Machine-learning estimates, not calculations

Crystal & Functional & Remark & Work of separation W$_{sep}$ [J m-2] \\
\hline
Immm Ti3B4(001) on C2/m MnPS3(001) & ML-r2SCAN+rVV10 & this method failed a lab check: work of separation & 2.13 \\
Cmcm CaAg(001) on Pnnm OsP2(001) & ML-r2SCAN+rVV10 & this method failed a lab check: work of separation & 2.39 \\
Re(0001) (P6$_3$/mmc) deposited on InI(010) (Cmcm) & ML-r2SCAN+rVV10 & this method failed a lab check: work of separation & 1.26 \\
La(100) (Fm-3m) deposited on Mo$_2$GaC(0001) (P6$_3$/mmc) & ML-r2SCAN+rVV10 & - & 3.29 \\
P42/mnm TiO2(110) on Fm-3m Mg2Ge(110) & ML-r2SCAN+rVV10 & - & 1.74 \\
ZrW$_2$(110) (Fd-3m) deposited on Cu(110) (Fm-3m) & ML-r2SCAN+rVV10 & - & 4.3 \\
GdTaO$_4$(010) (P2/c) deposited on GdNbO$_4$(010) (C2/c) & ML-r2SCAN+rVV10 & - & 2.02 \\
Fe$_3$O$_4$(110) (Fd-3m) deposited on In(101) (I4/mmm) & ML-r2SCAN+rVV10 & - & 0.92 \\
Au(111) (Fm-3m) deposited on NiB(010) (Cmcm) & ML-r2SCAN+rVV10 & - & 2.31 \\
Na(110) (Im-3m) deposited on Mg$_3$Nb$_6$O$_{11}$(11-20) (P-3m1) & ML-r2SCAN+rVV10 & this method failed a lab check: work of separation & 1.28 \\
VNi$_3$(101) (I4/mmm) deposited on TaAs$_2$(20-1) (C2/m) & ML-r2SCAN+rVV10 & - & 3.73 \\
Li(110)–rutile-type TiO$_2$(101) interface & ML-r2SCAN+rVV10 & this method failed a lab check: a work of adhesion's change between two substrates & 2.07 \\
PdTe(0001) (P6$_3$/mmc) deposited on TiIr$_3$(111) (Pm-3m) & ML-r2SCAN+rVV10 & - & 2.92 \\
Ce(001)–B-terminated VB$_2$(0001) interface & ML-r2SCAN+rVV10 & this method has passed no lab check, and failed one on pairs that react & 4.4 \\
LaSe(100) (Fm-3m) deposited on TiB$_2$(10-12) (P6/mmm) & ML-r2SCAN+rVV10 & - & 2.2 \\
SmSI(0001) (R-3m) deposited on Ag$_3$AsS$_4$(010) (Pmn2$_1$) & ML-r2SCAN+rVV10 & - & 0.22 \\
HfN(100) (Fm-3m) deposited on Pd$_2$Ge(10-10) (P-62m) & ML-r2SCAN+rVV10 & - & 2.68 \\
BaZnF$_4$(010) (Cmc2$_1$) deposited on Sc$_2$S$_3$(001) (Fddd) & ML-r2SCAN+rVV10 & - & 0.83 \\
TaN(10-10) (P-6m2) deposited on TiRe(110) (Pm-3m) & ML-r2SCAN+rVV10 & - & 3.78 \\
TiSi$_2$(010) (Cmcm) deposited on Mg(10-10) (P6$_3$/mmc) & ML-r2SCAN+rVV10 & - & 1.9 \\
Fm$\bar{3}$m thallium hexachloroplatinate (110)/P4$_2$/mnm manganese(II) fluoride (100) & ML-r2SCAN+rVV10 & - & 0.3 \\
Fm-3m ThN(100) on Pnma Ni2Si(001) & ML-r2SCAN+rVV10 & - & 3.29 \\
DyH$_2$(111) (Fm-3m) deposited on CaPtO$_3$(010) (Cmcm) & ML-r2SCAN+rVV10 & this method failed a lab check: work of separation & 4.17 \\
I4/mmm NbPd3(101) on F-43m CuI(110) & ML-r2SCAN+rVV10 & this method failed a lab check: work of separation & 1.83 \\